# Machine-learning estimates for known or invented materials

Compound, Theory, Remark, Result
a-(Al2O3)0.695(WO3)0.305, ML-r2SCAN meta-GGA, a learned potential made the glass, static dielectric constant ε0 9.0
amorphous Ge39Zr34Te16Ti11 oxide, ML-r²SCAN with HSE06's shift, a learned potential made the glass; this method failed a lab check, predicted Tauc gap energy ET 4.33 eV